Q: What does ML-GGA-PBEsol give for the (112) surface plane of Re4Ta5Ti2W3 (space group P4/mmm, No. 123)?
A: The work function φ is 4.66 eV.